A machine-learned model estimated all of the following values to approximate the stated functional; they are not calculations or measurements. Some random noise has been added.

What does ML-HSE06 give for the association energy (energy released on pairing, with all species neutral) of the Na_i defect and the H_i defect on neighbouring sites in GaP (F-43m)? about 1.0 eV.
What does ML-r2SCAN give for the best-site segregation energy (interface minus semiconductor interior) of substitutional Te at the LaGe (relaxed from COD 7222537)/Ge(001) interface (remark: an idealized interface)? -2.72 eV.
For the Sb_Si substitutional defect sitting between the WGe2 film and the Si(110) surface (remark: an idealized interface), we find the ML-r2SCAN interfacial dopant segregation energy to be -0.69 eV.
Our ML-HSE06 estimate of the neutral-state binding energy for a single Mo atom replacing B next to substitutional La on the B site in cubic BN is about 0.0 eV.
Note that the ML-HSE06 neutral-pair binding energy (positive when the pair is more stable than its separate neutral parts) for a complex of an empty S lattice site and one O atom in place of a host S atom at nearest-neighbour separation in ZnS is about 0.2 eV.
What does ML-HSE06 give for the binding energy (cost of moving the two defects far apart, all species neutral) of an extra C atom between lattice sites and Zn substituting for Ga on neighbouring sites in In0.5Ga0.5As, with In and Ga in alternate (001) planes (the real alloy is mostly random)? about 0.83 eV.
ML-HSE06 puts the stepwise interstitial binding energy for interstitial Ru added to a dopant-vacancy complex of composition Te4V in Ge (remark: all defects neutral) at 1.7 eV.
Q: What is the ML-HSE06 defect-pair binding energy for the Mn_Mo substitutional defect next to one Mn atom in place of a host Mo atom in bulk 2H-MoS2 (remark: all defects neutral)? A: about 0.8 eV.
Note on Sb on the Si sublattice at an interface site in the PtIn2/Si(001) stack (remark: an idealized interface): interface segregation energy (lowest-energy interface site minus semiconductor bulk site) with ML-r2SCAN is -1.3 eV.
For a defect pair in Ge with the Re-on-Ge substitution next to an extra Co atom between lattice sites, we find the ML-HSE06 pair binding energy (neutral charge states, negative if unbound) to be 1.62 eV.
With the ML-HSE06 functional, the neutral complex binding energy for a single Zn interstitial and Ag substituting for Si on neighbouring sites in SiGe (F-43m) works out to 1.7 eV.
Our ML-r2SCAN+rVV10 estimate of the relaxed work of separation for the Cr(110)/TaN-ended ε-TaN-type TaN(11-21) interface with Al at 4.3 atoms per nm² (remark: this method has passed no lab check, and failed one on pairs that react) is 3.3 J/m².
The pairing energy (isolated neutral defects minus neutral pair, positive if bound) that ML-HSE06 assigns to C at an interstitial site and the F_O substitutional defect on neighbouring sites in CeO2 (Fm-3m) is 1.89 eV.
The entry for substitutional W on the Ga site and an interstitial Zn atom in adjacent positions in the zinc-blende GaAs lattice records the ML-HSE06 pair binding energy (neutral charge states, negative if unbound) as 1.1 eV.
System: one P atom in place of a host Ge atom at the interface of W on Ge(111) (remark: an idealized interface); functional: ML-r2SCAN; bulk-to-interface transfer energy (dopant energy at the best interface site minus that in the semiconductor): -1.5 eV.
